Compound; Symmetry; Case; Theory; Remark; Formation energy at the VBM for charge state -1 [eV]
Cu2PbSnS4; I-42m, tetragonal; Sb at the Sn position, growth conditions giving the lowest defect formation energy; ML-r²SCAN with HSE06 band edges; further charges may be stable; 1.4